GaMgCuO4 (Imma) was studied in ML-r²SCAN, where its cohesive energy per atom with spin-orbit coupling (SOC) equals 4.58 eV atom⁻¹.
AgPtSb2 (P-3m1) was studied in ML-r²SCAN, where its visible transmittance T_vis at a film thickness of 10 nm equals 22.3 %.
Within ML-r²SCAN, Ag4IrY5 (P4/mmm) is found to have a B/G ratio of 2.76.
Within ML-r²SCAN, GaInO3 (P63cm) is found to have a F_vib including zero-point energy at 600 K of -42 meV per atom.